At the ML-r2SCAN meta-GGA level, the (112) surface of CdSiP2 (P-4m2, #115) (from the bulk band edges) shows an ionization potential of 5.20 eV.